# Estimates from a network trained on simulations for real and hypothetical materials (not first-principles results)

## a-HfSiO4 covered by LaTi
ML-r²SCAN results
remark: a learned potential made the glass
ideal work of separation with unrelaxed surfaces: 2.62 J/m²

## a-HfSiO4 covered by largely disordered AlCd
ML-r²SCAN results
remark: a learned potential made the glass
ideal work of separation with unrelaxed surfaces: 1.01 J/m²

## Ti3Zn on amorphous SiO2
ML-r²SCAN results
remark: a learned potential made the glass
ideal work of separation with unrelaxed surfaces: 2.14 J/m²

## a-ZrO2 covered by crystalline Fe, with 4.5 O/nm² at the interface
ML-r²SCAN results
remark: a learned potential made the glass
ideal work of separation with unrelaxed surfaces: 2.57 J/m²

## a-SiO2 covered by BeHf
ML-r²SCAN results
remark: a learned potential made the glass
ideal work of separation with unrelaxed surfaces: 3.09 J/m²

## a-ZrO2 covered by MgRe
ML-r²SCAN results
remark: a learned potential made the glass
ideal work of separation with unrelaxed surfaces: 2.23 J/m²

## a-Al2O3 covered by W3Ga
ML-r²SCAN results
remark: a learned potential made the glass
ideal work of separation with unrelaxed surfaces: 1.19 J/m²

## a-ZrO2 covered by crystalline Ti3ScC4
ML-r²SCAN results
remark: a learned potential made the glass
ideal work of separation with unrelaxed surfaces: 4.31 J/m²

## crystalline Hf3AlC4 on amorphous Al2O3
ML-r²SCAN results
remark: a learned potential made the glass
ideal work of separation with unrelaxed surfaces: 3.04 J/m²

## a-Al2O3 covered by MgAu
ML-r²SCAN results
remark: a learned potential made the glass
ideal work of separation with unrelaxed surfaces: 1.60 J/m²

## a-Al2O3 covered by Co3Au
ML-r²SCAN results
remark: a learned potential made the glass
ideal work of separation with unrelaxed surfaces: 0.86 J/m²

## a-ZrO2 covered by Ru3V
ML-r²SCAN results
remark: a learned potential made the glass
ideal work of separation with unrelaxed surfaces: 2.50 J/m²

## W3Y on amorphous HfO2
ML-r²SCAN results
remark: a learned potential made the glass
ideal work of separation with unrelaxed surfaces: 3.24 J/m²

## AlBa on amorphous Al2O3
ML-r²SCAN results
remark: a learned potential made the glass
ideal work of separation with unrelaxed surfaces: 1.74 J/m²

## a-HfO2 covered by crystalline HfTi, with 4.5 O/nm² at the interface
ML-r²SCAN results
remark: a learned potential made the glass
ideal work of separation with unrelaxed surfaces: 3.70 J/m²

## crystalline IrMo on amorphous HfSiO4 with 4.5 O/nm² between them
ML-r²SCAN results
remark: a learned potential made the glass
ideal work of separation with unrelaxed surfaces: 1.59 J/m²

## a-HfO2 covered by crystalline HfN
ML-r²SCAN results
remark: a learned potential made the glass
ideal work of separation with unrelaxed surfaces: 2.78 J/m²

## a-Al2O3 covered by largely disordered Mg
ML-r²SCAN results
remark: a learned potential made the glass
ideal work of separation with unrelaxed surfaces: 1.93 J/m²

## a-Al2O3 covered by Zr3Nb
ML-r²SCAN results
remark: a learned potential made the glass
ideal work of separation with unrelaxed surfaces: 3.69 J/m²

## a-HfO2 covered by LaSn, with 2 O/nm² at the interface
ML-r²SCAN results
remark: a learned potential made the glass
ideal work of separation with unrelaxed surfaces: 2.93 J/m²

## a-HfO2 covered by largely disordered La3Pt
ML-r²SCAN results
remark: a learned potential made the glass
ideal work of separation with unrelaxed surfaces: 3.60 J/m²

## a-ZrO2 covered by Y3Si
ML-r²SCAN results
remark: a learned potential made the glass
ideal work of separation with unrelaxed surfaces: 4.37 J/m²

## largely disordered Zr3Ni on amorphous HfO2 with 4.5 O/nm² between them
ML-r²SCAN results
remark: a learned potential made the glass
ideal work of separation with unrelaxed surfaces: 3.73 J/m²

## a-ZrO2 covered by crystalline CuZn, with 2 O/nm² at the interface
ML-r²SCAN results
remark: a learned potential made the glass
ideal work of separation with unrelaxed surfaces: 2.08 J/m²

## a-HfO2 covered by crystalline TaHfN2, with 7 O/nm² at the interface
ML-r²SCAN results
remark: a learned potential made the glass
ideal work of separation with unrelaxed surfaces: 5.01 J/m²

## crystalline OsMoC2 on amorphous ZrO2
ML-r²SCAN results
remark: a learned potential made the glass
ideal work of separation with unrelaxed surfaces: 1.66 J/m²

## a-SiO2 covered by Y3Ga
ML-r²SCAN results
remark: a learned potential made the glass
ideal work of separation with unrelaxed surfaces: 3.21 J/m²

## a-HfO2 covered by crystalline NbAlC2, with 4.5 O/nm² at the interface
ML-r²SCAN results
remark: a learned potential made the glass
ideal work of separation with unrelaxed surfaces: 3.58 J/m²

## a-HfSiO4 covered by crystalline BiW, with 4.5 O/nm² at the interface
ML-r²SCAN results
remark: a learned potential made the glass
ideal work of separation with unrelaxed surfaces: 1.03 J/m²

## Mn3W on amorphous ZrO2
ML-r²SCAN results
remark: a learned potential made the glass
ideal work of separation with unrelaxed surfaces: 3.02 J/m²

## Os3Zr on amorphous HfO2
ML-r²SCAN results
remark: a learned potential made the glass
ideal work of separation with unrelaxed surfaces: 3.24 J/m²

## largely disordered Pb3Zr on amorphous ZrO2 with 7 O/nm² between them
ML-r²SCAN results
remark: a learned potential made the glass
ideal work of separation with unrelaxed surfaces: 3.73 J/m²